Output of a DFT surrogate for possibly hypothetical materials (not simulated directly):

YSb/InAs(110) by ML-r2SCAN => interface energy -0.06 J/m²
Si0.56N0.15H0.29 glass (ρ = 2.297 g/cm³) by ML-r2SCAN+rVV10 (remark: a learned potential made the glass) => Young's modulus 102 GPa
Pm-3m BaSnO3(110) on Cmc21 Bi2GeO5(110) by ML-r2SCAN+rVV10 with HSE06 band edges => valence offset (film less substrate) -0.69 eV
Sb(0001)/Si3Ge(112) [diamond structure (110)], lattice match 2 by ML-r2SCAN+rVV10 (remark: this method failed a lab check) => work of separation 0.93 J/m²
K2Ag2PuS4 (C2/m) by ML-r2SCAN+rVV10 => electron effective mass 8.8 m_e
HgCrO4 (C2/c), interstitial O (O_i) diffusion, ion charge: -2, path: the easiest by ML-r2SCAN+U on a learned potential's paths => migration barrier 0.82 eV
BePdS2 (Pmna), neutral Be monovacancy, Be-rich by ML-r2SCAN => formation energy 4.07 eV
Rb3ZrTeBr5 (Cmmm) by ML-HSE06 => estimated band gap 2.41 eV